compound & space group & theory & hole mass [m_e] \\
\hline
Cr3SbAs6O24 & No. 1 & ML-r2SCAN+U & 10 \\
SrSb2F10 & No. 9 & ML-r2SCAN+rVV10 & 10 \\